{"formula": "monoclinic Ca1 Hf1 Te6 Y2", "sg": "C2/m", "xc": "ML-DFT (r2SCAN)", "rigidity modulus [GPa]": 17.5}
{"formula": "NaLaMgWO6", "sg": "P21", "case": "neutral La vacancy, La-rich", "xc": "ML-DFT (r2SCAN)", "formation energy E_f [eV]": 13.74}
{"formula": "amorphous ZrYAlGaOx (Zr:Y:Al:Ga = 43:20:19:18)", "xc": "ML-r²SCAN with HSE06's shift", "remark": "a learned potential made the glass; this method failed a lab check", "estimated Tauc optical gap [eV]": 5.29}
{"formula": "tetragonal TiGa₃(101) on top of rhombohedral arsenic(0001)", "xc": "ML-r²SCAN+rVV10", "remark": "this method failed a lab check", "interface separation energy [J/m^2]": 1.37}
{"formula": "body-centered cubic Mo", "case": "isolated Ca solute atom", "xc": "ML-DFT (r2SCAN)", "heat of solution with respect to the pure elemental solute [eV]": 2.86}
{"formula": "CsKTa2Te3O3", "sg": "P-6m2", "xc": "ML-DFT (r2SCAN)", "rigidity modulus [GPa]": 17.7}
{"formula": "Sc2OsI8", "sg": "C2/m", "xc": "ML-r²SCAN+rVV10", "electron effective mass m* [m0]": 1.89}
{"formula": "(10-1)-oriented monoclinic Br1 F2 K1 Sn1 surface", "sg": "P2₁/m", "case": "from the bulk band edges", "xc": "ML-hybrid DFT (HSE06)", "valence band maximum below the vacuum level [eV]": 5.97}